Machine-learning estimates, not calculations

R-3m Ti5Al2C3(0001) on P63/mcm Ta5N6(0001)
functional: ML-r²SCAN+rVV10
separation work: 2.7 J/m^2

silver (111) bonded to Sn-ended titanium tin carbide (0001)
functional: ML-r²SCAN+rVV10
remark: this method has passed no lab check, and failed one on pairs that react
ideal work of separation (W_sep): 1.8 J/m^2

niobium (110) (Im3̄m) on thorium monophosphide (100) (Fm3̄m)
functional: ML-r²SCAN+rVV10
separation work: 2.6 J/m^2

osmium (101̄1) (P6₃/mmc) on gallium arsenide (110) (F4̄3m)
functional: ML-r²SCAN+rVV10
remark: this method failed a lab check: work of separation
separation work: 3.2 J/m^2